Task: estimate the ML-r2SCAN and r2SCAN+rVV10 result for Zn4Mg3S3NCl5 (space group #14).
Answer: total (electronic + ionic) dielectric constant 7.5